crystal & space group & case & theory & remark & result \\
\hline
Sr2ThAlF11 & No. 15 & - & ML-r²SCAN & - & predicted dE_g^dir/d ln V -2.88 eV \\
Cu2MgSiS4 & No. 121 & - & ML-r²SCAN & - & stiffness matrix element C12 68 GPa \\
Lu2O2(SeO4) & No. 15 & - & ML-r²SCAN & - & magnetic moment 0.000 Bohr magnetons per atom \\
GeIrSe & No. 4 & substitutional As impurity at the Se site & ML-r²SCAN with HSE06 band edges & further charges may be stable & (1−/0) level's depth below the conduction band minimum 1.36 eV \\
Pd2CuGaGe2 & No. 44 & - & ML-r²SCAN & - & elastic modulus 83 GPa \\
Mg5AgBi4 & No. 44 & - & ML-r²SCAN & - & reflectance at 650 nm 47.1 % \\
CaMg2MnS4 & No. 139 & neutral Mn monovacancy & ML-r²SCAN+rVV10 & - & vacancy-induced change in total magnetic moment 3.552 Bohr magnetons \\
Mg3B2Si3O12 & No. 230 & 300 K & ML-r²SCAN & - & volumetric heat capacity at constant volume 2.82 MJ/(m³ K) \\